Estimated by a model fitted to DFT

Task: estimate the ML-predicted r2SCAN+rVV10 result for a Mo(110) (Im-3m)/SrTl(111) (Pm-3m) junction.
Answer: work of separation per unit area 2.22 J/m²

Q: What does ML-predicted r2SCAN+rVV10 give for a BaO2H2(001) (P2_1/c)/RbDyS2(0001) (R-3m) junction?
A: The work of separation per unit area is 0.63 J/m².

Q: What does ML-predicted r2SCAN+rVV10 give for a MgTiO3(0001) (R-3)/YAlO3(110) (Pnma) junction?
A: The work of separation per unit area is 1.82 J/m².

Q: What does ML-predicted r2SCAN+rVV10 give for a TaNi2(112) (I4/mmm)/TaSi2(10-10) (P6_422) junction?
A: The work of separation per unit area is 4.58 J/m².

Task: estimate the ML-predicted r2SCAN+rVV10 result for a CaAg(010) (Cmcm)/LaN(100) (Fm-3m) junction (remark: this method failed a lab check: work of separation).
Answer: work of separation per unit area 0.78 J/m²

Q: What does ML-predicted r2SCAN+rVV10 give for a ZrTe3(001) (P2_1/m)/ZrB12(100) (Fm-3m) junction?
A: The work of separation per unit area is 0.82 J/m².

Task: estimate the ML-predicted r2SCAN+rVV10 result for a W(110) (Im-3m)/CsAgO(110) (I4/m) junction (remark: this method failed a lab check: work of separation).
Answer: work of separation per unit area 0.72 J/m²

Q: What does ML-predicted r2SCAN+rVV10 give for Im-3m Ta(110) on Pnma Ca2Sn(100) (remark: this method failed a lab check: work of separation)?
A: The work of separation per unit area is 1.58 J/m².

Q: What does ML-predicted r2SCAN+rVV10 give for a Dy(0001) (P6_3/mmc)/Ti3SiC2(10-12) (P6_3/mmc) junction?
A: The work of separation per unit area is 3.12 J/m².

Q: What does ML-predicted r2SCAN+rVV10 give for a ZnSiAs2(100) (I-42d)/Sr2ZnN2(001) (I4/mmm) junction?
A: The work of separation per unit area is 0.57 J/m².

Q: What does ML-predicted r2SCAN+rVV10 give for Pmn21 Ag3AsS4(110) on C2/m HgCdO2(100)?
A: The work of separation per unit area is 0.53 J/m².

Q: What does ML-predicted r2SCAN+rVV10 give for P-4m2 InGaAs2(001) [zincblende (100)] on R-3m Sr2NBr(10-14)?
A: The work of separation per unit area is 1.13 J/m².

Q: What does ML-predicted r2SCAN+rVV10 give for a TiB(001) (Pnma)/HfSe3(10-1) (P2_1/m) junction (remark: this method failed a lab check: work of separation)?
A: The work of separation per unit area is 2.8 J/m².

Task: estimate the ML-predicted r2SCAN+rVV10 result for a TaB(001) (Cmcm)/Zr5Te4(110) (I4/m) junction.
Answer: work of separation per unit area 2.09 J/m²

Q: What does ML-predicted r2SCAN+rVV10 give for the CuAu(101)/N-terminated Ti3AlN(111) interface (remark: this method has passed no lab check, and failed one on pairs that react)?
A: The interface separation energy is 2.44 J/m².

Q: What does ML-predicted r2SCAN+rVV10 give for C2/m Nb2Se(100) on P63/mmc Nb2GaC(10-10)?
A: The work of separation per unit area is 1.83 J/m².